According to ML-r²SCAN with HSE06 band edges, selenium-site nitrogen in GeIrSe [No. 4] (in the growth regime where the defect forms most readily) (remark: further charges may be stable) has a formation energy with Fermi level at valence band top (charge 0) of 3.79 eV. According to ML-r²SCAN with HSE06 band edges, a tantalum monovacancy in tantalum oxynitride [No. 14] (in the growth regime where the defect forms most readily) (remark: further charges may be stable) has a formation energy with Fermi level at valence band top (charge 0) of 8.70 eV. At the ML-r²SCAN with HSE06 band edges level, sulfur-site fluorine in argyrodite Ag8GeS6 (in the growth regime where the defect forms most readily) (remark: further charges may be stable) shows a formation energy with Fermi level at valence band top (charge 0) of 1.24 eV. At the ML-r²SCAN with HSE06 band edges level, interstitial H in LaBiCu2O2Se2 [P4mm] (in the growth that favours it most) (remark: further charges may be stable) shows a formation energy with Fermi level at valence band top (charge 0) of 1.84 eV. At the ML-r²SCAN+rVV10 with HSE06 band edges level, magnesium-site lithium in MgCu2SiTe4 [No. 121] (in the growth regime where the defect forms most readily) (remark: further charges may be stable) shows a formation energy with Fermi level at valence band top (charge 0) of 0.53 eV. According to ML-r²SCAN+rVV10 with HSE06 band edges, tellurium-site fluorine in Al2Te5 [No. 12] (in the growth regime where the defect forms most readily) (remark: further charges may be stable) has a formation energy with Fermi level at valence band top (charge 0) of 1.60 eV. According to ML-r²SCAN with HSE06 band edges, Nd on Sc's site in Sc2Se3 [C2/m] (in the growth that favours it most) (remark: further charges may be stable) has a formation energy with Fermi level at valence band top (charge 0) of 0.65 eV. At the ML-r²SCAN with HSE06 band edges level, the sulfur self-interstitial in sodalite-type Mg4P6N12S (in the growth regime where the defect forms most readily) (remark: further charges may be stable) shows a formation energy with Fermi level at valence band top (charge 0) of 2.09 eV. At the ML-r²SCAN with HSE06 band edges level, Cr on Er's site in KErO2 [R-3m] (in the growth that favours it most) (remark: further charges may be stable) shows a formation energy with Fermi level at valence band top (charge 0) of 1.33 eV. According to ML-r²SCAN with HSE06 band edges, Ag on In's site in Ag2InGaTe4 [I-4] (in the growth that favours it most) (remark: further charges may be stable) has a formation energy with Fermi level at valence band top (charge 0) of 1.21 eV. According to ML-r²SCAN+rVV10 with HSE06 band edges, the selenium self-interstitial in ZnCa3Se4 [No. 215] (in the growth regime where the defect forms most readily) (remark: further charges may be stable) has a formation energy with Fermi level at valence band top (charge 0) of 0.77 eV. According to ML-r²SCAN+rVV10 with HSE06 band edges, a vanadium antisite on the chromium site in VCr4CuSe8 [No. 216] (in the growth regime where the defect forms most readily) (remark: further charges may be stable) has a formation energy with Fermi level at valence band top (charge 0) of 0.53 eV. At the ML-r²SCAN+rVV10 with HSE06 band edges level, Zn on In's site in AgMg2InSe4 [I-42m] (in the growth that favours it most) (remark: further charges may be stable) shows a formation energy with Fermi level at valence band top (charge 0) of 1.29 eV. At the ML-r²SCAN+rVV10 with HSE06 band edges level, hydrogen at an interstitial site in BaB2Se4 [No. 66] (in the growth regime where the defect forms most readily) (remark: further charges may be stable) shows a formation energy with Fermi level at valence band top (charge 0) of 2.11 eV. At the ML-r²SCAN with HSE06 band edges level, oxygen-site chlorine in strontium lutetium oxide [No. 62] (in the growth regime where the defect forms most readily) (remark: further charges may be stable) shows a formation energy with Fermi level at valence band top (charge 0) of 3.59 eV. At the ML-r²SCAN+rVV10 with HSE06 band edges level, a calcium antisite on the strontium site in Al2CaSr2As4 [No. 12] (in the growth regime where the defect forms most readily) (remark: further charges may be stable) shows a formation energy with Fermi level at valence band top (charge 0) of 0.19 eV. According to ML-r²SCAN with HSE06 band edges, hafnium-site manganese in hafnium oxide [No. 154] (in the growth regime where the defect forms most readily) (remark: further charges may be stable) has a formation energy with Fermi level at valence band top (charge 0) of 1.68 eV. At the ML-r²SCAN with HSE06 band edges level, selenium-site nickel in copper selenophosphate [No. 31] (in the growth regime where the defect forms most readily) (remark: further charges may be stable) shows a formation energy with Fermi level at valence band top (charge 0) of 1.77 eV. At the ML-r²SCAN with HSE06 band edges level, a cadmium monovacancy in BeCdS2 [No. 122] (in the growth regime where the defect forms most readily) (remark: further charges may be stable) shows a formation energy with Fermi level at valence band top (charge 0) of 2.45 eV. According to ML-r²SCAN with HSE06 band edges, a phosphorus monovacancy in RuGe4P4 [No. 1] (in the growth regime where the defect forms most readily) (remark: further charges may be stable) has a formation energy with Fermi level at valence band top (charge 0) of 2.13 eV. At the ML-r²SCAN with HSE06 band edges level, a scandium monovacancy in ZnSc2Se4 [No. 62] (in the growth regime where the defect forms most readily) (remark: further charges may be stable) shows a formation energy with Fermi level at valence band top (charge 0) of 2.63 eV. According to ML-r²SCAN with HSE06 band edges, Cu on Ge's site in Ge3ZrO8 [P-1] (in the growth that favours it most) (remark: further charges may be stable) has a formation energy with Fermi level at valence band top (charge 0) of 2.53 eV. According to ML-r²SCAN with HSE06 band edges, tin-site antimony in SnZnCs2Se4 [No. 82] (in the growth regime where the defect forms most readily) (remark: further charges may be stable) has a formation energy with Fermi level at valence band top (charge 0) of 0.65 eV. At the ML-r²SCAN with HSE06 band edges level, oxygen-site nitrogen in Pb2NiP2O8 [No. 14] (in the growth regime where the defect forms most readily) (remark: further charges may be stable) shows a formation energy with Fermi level at valence band top (charge 0) of 2.90 eV.